Surrogate-model predictions

wurtzite ZnO, iron in place of one zinc atom next to sulfur replacing an oxygen atom
functional: surrogate HSE06
binding energy (positive if they attract) (between neutral defects): 0.12 eV

monoclinic ZrO2, Hf at a site normally held by Zr directly beside Cl at a site normally held by O
functional: estimated HSE06
binding energy (positive if they attract) (Cl_O(+1) + Hf_Zr(0) → Cl_O–Hf_Zr(+1)): 0 eV

β-Si3N4, C_N substitutional defect paired with Nb substituting for Si at nearest-neighbour distance
functional: ML-predicted HSE06
complex binding energy, C_N(0) + Nb_Si(+1) → C_N–Nb_Si(+1): -0.11 eV

SiC (space group P63mc), niobium migration by the interstitial mechanism, 4H, charge 0
functional: ML-r2SCAN
migration energy: 2.41 eV

zinc-blende InP, K on In's site next to N on P's site
functional: ML-HSE06
binding energy (positive if they attract) (K_In(0) + N_P(0) → K_In–N_P(0)): 0.91 eV

zinc-blende BAs, complex of the As vacancy and a Ni atom at an interstitial site
functional: ML-HSE06
binding energy (positive if they attract) (Fermi level at the valence band's top): 1.18 eV

silicon, sodium atom at an interstitial site beside tellurium in place of one silicon atom
functional: ML-estimated HSE06
binding energy (positive if they attract) (Te_Si(+2) + Na_i(+1) → Te_Si–Na_i(+3)): -0.74 eV

β-Ga2O3, Sc on Ga's site next to interstitial Li
functional: ML-estimated HSE06
binding energy for all-neutral constituents: 0.06 eV